Properties predicted by machine learning for materials that may not exist (not simulated directly).

[ML-r2SCAN+rVV10 with HSE06 band edges] monolayer MoS2 on Mo(100) (remark: this method failed a lab check): n-type Schottky barrier height = 0.8 eV
[ML-r2SCAN+rVV10 with HSE06 band edges] α-In2Se3 monolayer (tetrahedral In down) on a Mg(0001) electrode (remark: this method failed a lab check): n-type Schottky barrier height = 0.1 eV